# Neural-network predictions for materials that may not exist (not first-principles results)

ML-DFT-r2SCAN gives the (101) face of NaPbGaO₄ (No. 74) (from the bulk band edges) an ionisation energy of 5.42 eV.
ML-DFT-HSE06 predicts that the (010) surface of BaMnO2S (Cmcm) (from the bulk band edges) has an ionisation energy of 6.23 eV.
ML-DFT-r2SCAN gives the (211) face of K₂OsO₂Br₄ (No. 139) (from the bulk band edges) an ionisation energy of 6.28 eV.
ML-r²SCAN+rVV10 gives the (011̄4) face of Zn₂OSe (No. 156) (from the bulk band edges) an ionisation energy of 5.66 eV.
ML-r²SCAN+rVV10 predicts that the (011̄5) face of AlSbTe₃ (No. 160) (from the bulk band edges) has an ionisation energy of 5.00 eV.
ML-DFT-HSE06 predicts that the (112̄0) face of Mg₆GeO₁₂ (No. 148) (from the bulk band edges) has an ionisation energy of 6.36 eV.
ML-DFT-HSE06 gives the (011̄2) face of ordered Zn₀.₅Cd₀.₅O (No. 166) (from the bulk band edges) an ionisation energy of 6.51 eV.
ML-r²SCAN+U predicts that the (110) face of Mg₂ZnO₄ (No. 74) (from the bulk band edges) has an ionisation energy of 5.41 eV.
ML-DFT-HSE06 predicts that the (101̄1) face of Bi₃MnFe₃ThO₁₂ (No. 146) (from the bulk band edges) has an ionisation energy of 5.59 eV.
ML-DFT-HSE06 gives the (211) surface of Bi2MoO5 (I4/m) (from the bulk band edges) an ionisation energy of 5.13 eV.
ML-DFT-HSE06 gives the (213̄4) face of Sc₃InO₆ (No. 148) (from the bulk band edges) an ionisation energy of 6.77 eV.
ML-r²SCAN+U predicts that the (310) face of SrMnF₄ (No. 36) (from the bulk band edges) has an ionisation energy of 5.52 eV.
ML-r²SCAN+U gives the (010) face of Ni₃O₇ (No. 15) (from the bulk band edges) an ionisation energy of 6.81 eV.
ML-r²SCAN+U+rVV10 predicts that the (010) face of Ba₂MnCl₆ (No. 14) (from the bulk band edges) has an ionisation energy of 6.87 eV.
ML-DFT-r2SCAN predicts that the (0001) face of CsAgPtF₆ (No. 149) (from the bulk band edges) has an ionisation energy of 5.43 eV.
ML-DFT-r2SCAN predicts that the (111) surface of GdNbO4 (C2/c) (from the bulk band edges) has an ionisation energy of 7.15 eV.
ML-DFT-r2SCAN predicts that the (101) surface of AuBe2GaS4 (I-42m) (from the bulk band edges) has an ionisation energy of 5.83 eV.
ML-DFT-HSE06 gives the (010) surface of AgSF6 (P-1) (from the bulk band edges) an ionisation energy of 8.82 eV.
ML-DFT-HSE06 gives the (001) face of Cd₅CaO₆ (No. 12) (from the bulk band edges) an ionisation energy of 5.65 eV.
ML-DFT-r2SCAN predicts that the (100) face of Ba₂LaNbO₆ (No. 14) (from the bulk band edges) has an ionisation energy of 5.44 eV.
ML-DFT-HSE06 predicts that the (001) face of C₁₄H₂₃NO₂ (No. 2) (from the bulk band edges) has an ionisation energy of 5.33 eV.
ML-DFT-HSE06 predicts that the (100) face of Sr(H₂AsO₂)₂ (No. 15) (from the bulk band edges) has an ionisation energy of 6.51 eV.
ML-DFT-HSE06 gives the (011̄2) face of AlIn₇Sn₄Te₄ (No. 148) (from the bulk band edges) an ionisation energy of 4.74 eV.
ML-DFT-HSE06 predicts that the (011) surface of RbKFe4S6 (Amm2) (from the bulk band edges) has an ionisation energy of 5.63 eV.